a-Ta0.8Zr0.2Te2.4 on 4H-SiC
functional: ML-r2SCAN with hybrid band edges
remark: a learned potential made the glass; this method failed a lab check
conduction-band offset ΔEc (barrier for electrons): 0.48 eV

amorphous Ti0.6Hf0.4O1.71N0.19 on 4H-SiC
functional: ML-r2SCAN with hybrid band edges
remark: a learned potential made the glass; this method failed a lab check
conduction-band offset ΔEc (barrier for electrons): -0.36 eV